Properties predicted by machine learning (not first-principles results).

When Rb2UO2Se2 [C2/m] is calculated with ML-r²SCAN shifted to the HSE06 gap with spin–orbit coupling, the refractive index at long wavelengths is 2.16. We ran ML-r²SCAN+rVV10 shifted to the HSE06 gap on Rb₂LiHCl₆ [Ibam] and found that its refractive index at long wavelengths is 1.71.